{"compound": "NbGdMn2O6", "space_group": "Fm-3m", "method": "ML-r2SCAN shifted to the HSE06 gap", "predicted absorption edge offset above E_g [eV]": 0.34}